Surrogate-model predictions

Pm-3n V3Sn(100) on P6/mmm YCu5(10-10) was studied in ML-predicted r²SCAN+rVV10, where its interfacial work of separation equals 2.99 J m-2.
tetragonal Zr₃Te (110) deposited on cubic LaN (100) was studied in ML-predicted r²SCAN+rVV10 (remark: this method failed a lab check: work of separation), where its interfacial work of separation equals 2.14 J m-2.
Within ML-predicted r²SCAN+rVV10, cubic Pd₃Sn (100) deposited on rutile IrO₂ (110) is found to have an interfacial work of separation of 2.18 J m-2.
Within ML-predicted r²SCAN+rVV10, MAX-phase Ti₂AlN (0001) deposited on cubic Sr₃SnO (100) is found to have an interfacial work of separation of 2.09 J m-2.
P4mm PbTiO3(100) on P213 ZrOS(100) was studied in ML-predicted r²SCAN+rVV10, where its interfacial work of separation equals 2.26 J m-2.
Within ML-predicted r²SCAN+rVV10, Ce (111) deposited on YTaO₄ (010) (remark: this method failed a lab check: a work of adhesion's change between two substrates) is found to have an interfacial work of separation of 1.33 J m-2.
Al (001) deposited on Co-terminated CoSi (111) was studied in ML-predicted r²SCAN+rVV10 (remark: this method has passed no lab check, and failed one on pairs that react), where its interfacial work of separation equals 2.71 J m-2.
Within ML-predicted r²SCAN+rVV10, Mg (0001) deposited on TaSi₂ (112̄1) (remark: this method has passed no lab check, and failed one on pairs that react) is found to have an interfacial work of separation of 2.04 J m-2.